At the ML-HSE06 with spin–orbit coupling level, a Ga0.5625Al0.4375As/In0.375Ga0.625As0.0625P0.9375 heterostructure, (001) orientation, at the in-plane lattice constant of GaAs (remark: this method failed a lab check) shows a VBM of Al0.4375Ga0.5625As relative to In0.375Ga0.625As0.0625P0.9375 of 0.2 eV. At the ML-r²SCAN level, monoclinic Hf10Zr2CoC3 (P21/m, #11) shows an intraband plasma energy at the r2SCAN level of 1.9 eV.